{"formula": "InAl3Sb4", "sg": "P-43m", "case": "Al migration by the vacancy mechanism, charge: 3, path: the easiest", "xc": "ML-r²SCAN+rVV10 on a learned potential's paths", "migration barrier [eV]": 1.73}